Output of a DFT surrogate

With ML-r²SCAN, we obtain for intermetallic Co3Pt (P6_3/mmc) a plasma energy of 5.74 eV.
With ML-r²SCAN, we obtain for intermetallic Fe2CoNi5 (P6_3/mmc) a plasma energy of 5.76 eV.